Estimates, from a fitted model

# ML-estimated tensile modulus [gigapascals]; ML-estimated bulk modulus [GPa]; ML-estimated indentation hardness [GPa]; ML-estimated average atomic volume [Å³/atom]
Yb<sub>0.2</sub>Ho<sub>0.8</sub>: 41 27.6 0.44 35.0
Rh<sub>0.15</sub>Ti<sub>0.85</sub>: 140 127 3.8 16.51
Al<sub>0.8</sub>Pt<sub>5.056</sub>Co<sub>1.264</sub>W<sub>0.88</sub>: 280 264 4.1 14.28
HfZrGa<sub>5</sub>VAsTi: 190 121 5.9 16.50
HfZrWNbN4: 410 293 17 11.06
Ta<sub>0.94</sub>Au<sub>0.06</sub>Ir<sub>0.96</sub>: 310 297 7.5 15.72
HfScTaNbVN<sub>5</sub>: 410 276 19 10.64
Mn<sub>2.95</sub>Co<sub>0.05</sub>Si: 210 156 9 11.79
KFeVO4: 61 46.7 5.3 14.98
Ti<sub>0.74</sub>Nb<sub>0.26</sub>C: 490 259 32 10.60
CeEr<sub>3</sub>B<sub>12</sub>Mo<sub>3</sub>: 360 202 21 11.22
Ta<sub>0.11</sub>Ti<sub>0.325</sub>Mn<sub>0.325</sub>V<sub>0.24</sub>C: 400 258 24 9.70
Ti3AlBN: 320 178 9 12.29
B<sub>3</sub>Ho<sub>3</sub>Mo<sub>3</sub>Nb<sub>2</sub>Ru: 200 167 9 15.91
Ce2Tm2Ge3: 100 70 4.0 25.1
Ti0.33H0.67C: 90 59 8.0 9.04